Surrogate-model predictions for materials that may not exist (not calculations).

ML-r2SCAN gives YSc2Mg5 (space group I4/mmm) a compression modulus of 46 GPa.
ML-RPBE predicts that the (110) surface of MoBe31C16 (space group I-43m) has an Ead of N using RPBE of -0.6 eV.
ML-r2SCAN+rVV10 gives amorphous Si36.9B2.4La1.2O19.6N39.8 (remark: a learned potential made the glass) a formation energy relative to the pure elements of -1.6 eV per atom.
ML-r2SCAN+rVV10 with HSE06 band edges gives Cu(111) in contact with ZrO2(001) (baddeleyite structure) a barrier height ΦBn of 1.3 eV.
ML-HSE06 predicts that a (100) slab of BaO9Si4 (space group #13) (from the bulk band edges) has an ionization potential (IP) of 7.9 eV.
ML-DD-RSH-CAM gives a hydrogen dopant on a selenium site in O2Se (space group #44) (remark: further charges may be stable) an E(0/1−) - E_VBM of 3.0 eV.
ML-r2SCAN gives a neutral calcium vacancy in Ca3In3PtSn2 (space group #189) (Ca-rich limit) a defect formation energy of 2.8 eV.
ML-r2SCAN predicts that a (001) slab of As2AuFeTaTi (space group #11) has an E_vac − EF of 4.6 eV.
ML-r2SCAN gives amorphous As46Mg25Zn23Si6 oxide (remark: a learned potential made the glass) a static dielectric constant of 9.
ML-HSE06 + SOC gives Si0.3125Ge0.6875/GaAs0.6875Sb0.3125 on Si(110) (remark: this method failed a lab check) a conduction band step from Si0.3125Ge0.6875 to GaAs0.6875Sb0.3125 of 0.0 eV.
ML-DD-RSH-CAM gives a native copper interstitial in CuFeO2 (space group #166) (remark: further charges may be stable) an E(1+/0) - E_VBM of 2.2 eV.
ML-r2SCAN predicts that a ZrNi/Si(111) stack, with interfacial La has an interfacial energy σ of -0.5 J m-2.